Neural-network predictions for materials that may not exist (not first-principles results):

BiTlMgSrS<sub>5</sub> in No. 61 by ML-r2SCAN+rVV10 → hole mass 1.45 m_e
La<sub>4</sub>SrBa<sub>3</sub>Br<sub>5</sub>F<sub>15</sub> in No. 2 by ML-r²SCAN → hole mass 4.1 m_e
ordered Cd<sub>0.4</sub>Zn<sub>0.6</sub>O in No. 31 by ML-r²SCAN → hole mass 1.86 m_e
K2Sn(OH)6 in R-3 by ML-r²SCAN → hole mass 8.9 m_e